Every entry in this file is a machine-learned estimate of what the listed functional would return, not a calculated or measured result. Some random noise has been added.

When 3C-SiC containing one Cu atom in an interstitial position and Br substituting for C as nearest neighbours is treated with ML-predicted HSE06, the binding energy (separated minus paired, all defects neutral) is 0.0 eV.
ML-predicted HSE06 | the nearest-neighbour pair of a single Co interstitial and the Li-on-Cu substitution in cuprite Cu2O | binding energy (separated minus paired, all defects neutral) | 1.2 eV
Evaluating the total complex binding energy (summed formation energies of the neutral constituents minus that of the neutral cluster) for the SiTe3V complex in Ge (Fd-3m) with ML-predicted HSE06 gives about 6.48 eV.
ML-predicted HSE06 binding energy (separated minus paired, all defects neutral) for the Li interstitial as a nearest neighbour of interstitial Au in bixbyite In2O3: 1.1 eV.
We consider the O interstitial in the interfacial region of Ir2Si/SiGe(110) (remark: an idealized interface), for which the ML-predicted r2SCAN segregation energy (dopant energy at the best interface site minus that inside the semiconductor) is -0.6 eV.
Result for the vacancy-centred B3V cluster in germanium with the Pt_i defect attached (remark: all defects neutral), ML-predicted HSE06 level, binding energy of the added interstitial: about 3.9 eV.
The short answer is that the ML-predicted r2SCAN+rVV10 work of separation (relaxed, with the impurity staying on whichever surface gives the lower energy) for a layer of Nb(110) on a substrate of niobium monoxide-type NbO(110) with 10.0 Si atoms per square nanometre sandwiched between them (remark: this method has passed no lab check, and failed one on pairs that react) is 3.69 J/m².
Checked the ML-predicted HSE06 pairing energy (isolated neutral defects minus neutral pair, positive if bound) for the first-neighbour pair formed by substitutional La on the Sn site and a single Na atom replacing Sn in litharge-type SnO and got 0.4 eV.
For the first-neighbour pair formed by Hf substituting for Al and an extra Na atom between lattice sites in AlAs, the defect-pair binding energy (all species neutral, positive for attraction) at the ML-predicted HSE06 level of theory is about 1.0 eV.
